rhombohedral Ba2MgY6Al (space group R-3m, No. 166) / ML-r²SCAN / average interband contribution to Im(ε) in the 800–2500 nm range 32.9
FePtSi (space group P6mm) / ML-r²SCAN / average interband contribution to Im(ε) in the 800–2500 nm range 36.2